Se12H14O4Zr (P-1) was studied in ML-r2SCAN+rVV10, where its density equals 3.43 g/cm³.